Predictions of a model fitted to DFT for real and hypothetical materials (not first-principles results):

We ran ML-r²SCAN on a solid solution of zinc in aluminum at a temperature of 750 K and found that its grain-boundary segregation free energy ΔG_seg is -0.2 eV.
We ran ML-r²SCAN on a solid solution of chlorine in gold at a temperature of 600 K and found that its grain-boundary segregation free energy ΔG_seg is -0.5 eV.
When a solid solution of nitrogen in copper at a temperature of 900 K is calculated with ML-r²SCAN, the grain-boundary segregation free energy ΔG_seg is -0.6 eV.
We ran ML-r²SCAN on a solid solution of antimony in silver at a temperature of 900 K and found that its grain-boundary segregation free energy ΔG_seg is -0.1 eV.
When a solid solution of technetium in cobalt at a temperature of 550 K is calculated with ML-r²SCAN, the grain-boundary segregation free energy ΔG_seg is -0.2 eV.
When Sb in Cu at 450 K is calculated with ML-r²SCAN, the grain-boundary segregation free energy ΔG_seg is -0.7 eV.
We ran ML-r²SCAN on a solid solution of arsenic in copper at a temperature of 450 K and found that its grain-boundary segregation free energy ΔG_seg is -0.6 eV.
When a solid solution of palladium in rhodium at a temperature of 850 K is calculated with ML-r²SCAN, the grain-boundary segregation free energy ΔG_seg is -0.2 eV.